# ML estimates

Formula & Symmetry & Case & Theory & Remark & Result \\
\hline
aluminum(110)/single-layer gallium(II) sulfide junction & - & - & ML-r2SCAN+rVV10 with HSE06 band edges & this method failed a lab check & electron barrier 0.48 eV \\
Ra3SrPo4 & Cmmm & (001) surface & ML-r2SCAN+rVV10 & - & surface energy 0.44 J/m² \\
tetragonal titanium tantalum carbide (TiTa$_{4}$C$_{4}$) & I4/m, #87 & (0 0 1) surface plane & ML-r2SCAN & - & adsorption energy of CO by r2SCAN -2.83 eV \\
orthorhombic strontium niobium oxide (SrNb$_{2}$O$_{4}$) & Pbcm, #57 & - & ML-r2SCAN+rVV10 & - & estimated band gap 1.39 eV \\
triclinic Si$_{4}$SnP$_{2}$H$_{18}$C$_{2}$F$_{4}$($\bar{2}$ 1 2) & P$\bar{1}$, #2 & - & ML-r2SCAN+rVV10 & - & surface energy 0.10 J/m² \\
orthorhombic C$_{8}$Mg$_{7}$Mn$_{21}$Ni$_{3}$Sr(3 1 1) & Cmmm, #65 & - & ML-r2SCAN & - & work function 3.67 eV \\
amorphous SiO2/HfO2 with an oxide layer of 75% Tb and 25% Ti & - & - & ML-r2SCAN & a learned potential made the glass; this method failed a lab check; the HfO2 is largely crystalline & threshold shift -0.299 V \\
lead(110)/single-layer arsenene junction & - & - & ML-r2SCAN+rVV10 & - & unrelaxed work of separation 0.42 J/m² \\